Output of a DFT surrogate for possibly hypothetical materials (not first-principles results)

When amorphous Ga30Ge31Se39 is calculated with ML-r²SCAN+rVV10 (remark: a learned potential made the glass), the elastic modulus is 56 GPa.